formula & space group & case & theory & formation energy of a pair of neighbouring anti-site defects [eV] \\
\hline
ZnSrSi₂O₆ & C2/c, monoclinic & Sr–Zn exchange defect, charge: 0 & ML-r2SCAN meta-GGA & 2.35 \\
C₃NbN₄ & Pm3̄m, cubic & C–Nb exchange defect, charge: 0 & ML-r2SCAN meta-GGA & 3.58 \\
Zn₅Ge & Cmmm, orthorhombic & Ge–Zn exchange defect, charge: 0 & ML-r2SCAN meta-GGA & 0.00 \\
FeMgF₅ & P2₁/c, monoclinic & Mg–Fe exchange defect, charge: 0 & ML-r²SCAN+U & 0.70 \\
InGeS₃ & P3̄1m, trigonal & In–Ge exchange defect, charge: 0 & ML-r²SCAN+rVV10 & 2.40 \\
AgMg2GaS4 & P1 & Ga and Mg on each other's sites, charge: 0 & ML-r2SCAN meta-GGA & 0.44 \\
MgZr4N5 & R-3m & Zr and Mg on each other's sites, charge: 0 & ML-r2SCAN meta-GGA & -0.13 \\
TaCrZn₂N₄ & P2/m, monoclinic & Cr–Ta exchange defect, charge: 0 & ML-r2SCAN meta-GGA & -0.46 \\
ZnNi₅Se & P4/mmm, tetragonal & Ni–Zn exchange defect, charge: 0 & ML-r2SCAN meta-GGA & 0.82 \\
GaV₂ & I4/mcm, tetragonal & gallium–vanadium anti-site defect pair, charge: 0 & ML-r2SCAN meta-GGA & 1.72 \\
TiSc₃S₆ & Imma, orthorhombic & Sc–S exchange defect, charge: 0 & ML-r²SCAN+rVV10 & 7.13 \\
MoP2 & Pm & P and Mo on each other's sites, charge: 0 & ML-r2SCAN meta-GGA & 4.65 \\
V₉Mn₂Sc₃ & Immm, orthorhombic & vanadium–manganese anti-site defect pair, charge: 0 & ML-r2SCAN meta-GGA & -0.05 \\
MnTeO2 & R-3m & Mn and Te on each other's sites, charge: 0 & ML-r²SCAN+U & 1.47 \\
ZnW₅ & Cmmm, orthorhombic & Zn–W exchange defect, charge: 0 & ML-r2SCAN meta-GGA & 1.36 \\
Al₃Ir & P4₂/mnm, tetragonal & Al–Ir exchange defect, charge: 0 & ML-r2SCAN meta-GGA & 2.39 \\